Sn (I41/amd), dilute Sc solute; ML-DFT-r2SCAN; E_sol relative to the pure solute element -0.62 eV
Nb (Im-3m), dilute Zr solute; ML-DFT-r2SCAN; E_sol relative to the pure solute element 0.41 eV
fcc Ni, As at infinite dilution; ML-DFT-r2SCAN; E_sol relative to the pure solute element -0.35 eV
Sb (R-3m, rhombohedral), Au at infinite dilution; ML-r2SCAN+rVV10; E_sol relative to the pure solute element 0.64 eV